Surrogate-model predictions (not first-principles results)

With ML-r²SCAN, we obtain for a (110) slab of Sc-Sr compound Sc3Sr2 (I4/mmm, tetragonal) an electron work function of 2.88 eV.
Calculations on a-La0.55Si0.45O1.298N0.285 with ML-r²SCAN (remark: a learned potential made the glass) yield a formation energy per atom of -3.04 eV per atom.